Estimates for ideal, clean interfaces

a LaZn5(0001) (P6/mmm)/AgI(110) (F-43m) junction was studied in ML-predicted r2SCAN+rVV10 (remark: this method failed a lab check: work of separation), where its separation work equals 1.04 J m⁻².
Fm-3m Al(111) on P63/mcm Sc5Ge3(0001) was studied in ML-predicted r2SCAN+rVV10, where its separation work equals 2.07 J m⁻².
Within ML-predicted r2SCAN+rVV10, a HfSi(110) (Pnma)/Ni(100) (Fm-3m) junction is found to have a separation work of 3.98 J m⁻².
Within ML-predicted r2SCAN+rVV10, a Sb2Te3(0001) (R-3m)/Ba2OTe(001) (P4/nmm) junction is found to have a separation work of 0.36 J m⁻².